Machine-learning estimates, not calculations

Formula & Theory & Remark & Result \\
\hline
Sc$_2$C(01$\bar{1}$1) (P$\bar{3}$m1)/NaTmS$_2$(10$\bar{1}$4) (R$\bar{3}$m) interface & ML-predicted r²SCAN+rVV10 & this method failed a lab check: work of separation & work per unit area to separate the interface into two free surfaces 1.24 J/m2 \\
MgB$_2$(0001) (P6/mmm)/GaAs(111)B (F$\bar{4}$3m) interface & ML-predicted r²SCAN+rVV10 & this method failed a lab check: work of separation & work per unit area to separate the interface into two free surfaces 1.98 J/m2 \\
CaZnF$_4$(001) (I4$_1$/a)/Cu$_3$TaS$_4$(110) (P$\bar{4}$3m) interface & ML-predicted r²SCAN+rVV10 & - & work per unit area to separate the interface into two free surfaces 0.52 J/m2 \\
TmTl(110) (Pm$\bar{3}$m)/TaN(100) (Fm$\bar{3}$m) interface & ML-predicted r²SCAN+rVV10 & - & work per unit area to separate the interface into two free surfaces 2.07 J/m2 \\
S-terminated Ti$_2$SC(0001)/Pt(001) interface & ML-predicted r²SCAN+rVV10 & this method has passed no lab check, and failed one on pairs that react & reversible work per unit area to separate the interface into two free surfaces 2.31 J/m2 \\
P4/mmm FeNi(001) on I-42d ZnGeP2(100) & ML-predicted r²SCAN+rVV10 & this method failed a lab check: work of separation & work per unit area to separate the interface into two free surfaces 2.72 J/m2 \\
NiGe(011)/Pt(111) interface & ML-predicted r²SCAN+rVV10 & this method has passed no lab check, and failed one on pairs that react & reversible work per unit area to separate the interface into two free surfaces 3.43 J/m2 \\
I41/amd WB(001) on Pm-3m LuMg(100) & ML-predicted r²SCAN+rVV10 & - & work per unit area to separate the interface into two free surfaces 3.54 J/m2 \\
Pd(100) (Fm$\bar{3}$m)/Ar(100) (Fm$\bar{3}$m) interface & ML-predicted r²SCAN+rVV10 & this method failed a lab check: work of separation & work per unit area to separate the interface into two free surfaces 0.2 J/m2 \\
Im-3m W(111) on P42/mnm SnO2(100) & ML-predicted r²SCAN+rVV10 & this method failed a lab check: work of separation & work per unit area to separate the interface into two free surfaces 3.12 J/m2 \\
ZrMo$_2$(110) (Fd$\bar{3}$m)/LiGa(110) (Fd$\bar{3}$m) interface & ML-predicted r²SCAN+rVV10 & - & work per unit area to separate the interface into two free surfaces 2.99 J/m2 \\
Rh(001) on HfSi2(111) (C49 structure) & ML-predicted r²SCAN+rVV10 & this method has passed no lab check, and failed one on pairs that react & reversible work per unit area to separate the interface into two free surfaces 5.12 J/m2 \\